Estimates, from a fitted model

In the case of AgInTe1.88S0.12, the room-temperature ML-estimated band gap is 0.48 eV.
In the case of AgFeI3, the room-temperature ML-estimated band gap is 2.17 eV.
In the case of Cs2AgVO4 (Fddd), the room-temperature ML-estimated band gap is 3.48 eV.
In the case of SiAg2SeS2, the room-temperature ML-estimated band gap is 2.22 eV.
In the case of InCd4As2.06Br3.94, the room-temperature ML-estimated band gap is 2.20 eV.
In the case of Cs0.33Rb0.67SnI3, the room-temperature ML-estimated band gap is 1.56 eV.
In the case of Ag3Y2KSe5, the room-temperature ML-estimated band gap is 1.72 eV.
In the case of Zn3P2S7.36O0.64, the room-temperature ML-estimated band gap is 2.34 eV.
In the case of Ba0.8Eu0.2Li2SnS4, the room-temperature ML-estimated band gap is 2.38 eV.
In the case of ZnAl1.8Fe0.2F8, the room-temperature ML-estimated band gap is 4.47 eV.
In the case of BiS0.92Se0.08I, the room-temperature ML-estimated band gap is 1.70 eV.
In the case of Ge2Sb2Te4S, the room-temperature ML-estimated band gap is 0.57 eV.
In the case of Dy0.06VBi0.94O4, the room-temperature ML-estimated band gap is 2.38 eV.
In the case of K3Ce2PrO6, the room-temperature ML-estimated band gap is 3.02 eV.
In the case of Ce3BiS5F2, the room-temperature ML-estimated band gap is 0.81 eV.
In the case of Gd4Te0.45Se2.55O4, the room-temperature ML-estimated band gap is 2.17 eV.